Estimated by a model fitted to DFT

Compound & Space group & System & Method & Result \\
\hline
rutile GeO2 & P42/mnm & Be_Ge–Mn_i complex & ML-HSE06 & binding energy (positive if they attract) (Be_Ge(-1) + Mn_i(+3) → Be_Ge–Mn_i(+2)) 3.85 eV \\
baddeleyite (ZrO2) & - & Mg_Zr–C_i complex & estimated HSE06 & binding energy (positive if they attract) (between neutral defects) 5.09 eV \\